Task: estimate the ML-r²SCAN+rVV10 result for TaAg3Te2S2 (P21/c).
Answer: mean lattice thermal conductivity with one isotope of each element at 300 K by the Boltzmann equation in r2SCAN 0.99 W/(m K)

Q: What does ML-r2SCAN give for melt-quenched amorphous Mg₀.₆₃Ga₀.₂₂Zn₀.₁₅O₁.₁₁ (remark: a learned potential made the glass)?
A: The static dielectric constant is 10.7.